Calculated results with some random noise added

Q: What does approximate HSE06 hybrid DFT give for the N_O–Sn_Hf center in m-hafnium oxide (remark: the host may rearrange around N_O–Sn_Hf(+5))?
A: The E(4+/5+) - E_VBM is 0.42 eV.